rhombohedral Li2SiTeO6 [R3], one lithium and one tellurium atom with their lattice sites swapped, charge: 0; ML-r²SCAN; energy to exchange two nearby atoms 5.18 eV